Surrogate-model predictions

PaAs(100) (Fm-3m)/Cu₂O(110) (Pn-3m) interface; surrogate r²SCAN+rVV10 (remark: this method failed a lab check: work of separation); work of separation W_sep: 2.3 J m-2
R-3m CdCl2(0001) on Pm-3m ScF3(110); surrogate r²SCAN+rVV10; work of separation W_sep: 0.15 J m-2
YSi₂(103) (I4₁/amd)/AgCu₂PS₄(110) (Pmn2₁) interface; surrogate r²SCAN+rVV10 (remark: this method failed a lab check: work of separation); work of separation W_sep: 0.81 J m-2
Cr(110) (Im-3m)/ZnPtF₆(12-32) (R-3) interface; surrogate r²SCAN+rVV10 (remark: this method failed a lab check: work of separation); work of separation W_sep: 4.8 J m-2